Estimated by a model fitted to DFT

Bi substituting C and migrating via a C vacancy with charge -1 in SiC (4H) was studied in surrogate r2SCAN, where its kinetic barrier to long-range diffusion equals 4.84 eV.